formula, space group, method, electron density of states mass [m_e]
CsRbCo2S3, "Pmn2_1, #31", ML-r2SCAN+rVV10, 6.8
ScIn3SiSe3S5, P21/c, ML-r2SCAN+rVV10, 1.24
Ba2SrO3, "P-3m1, #164", ML-r2SCAN, 1.14
Sr2ZrCr2SnO12, "P-1, #2", ML-r2SCAN, 11.3
BaSrY2S5, P4/mmm, ML-r2SCAN, 0.76
MgScF5, "P2_1/c, #14", ML-r2SCAN, 14.6
GaNi3P2Pb2S6O7, R3, ML-r2SCAN+U, 5.6
K4Gd3BiO8, "R-3m, #166", ML-r2SCAN, 1.75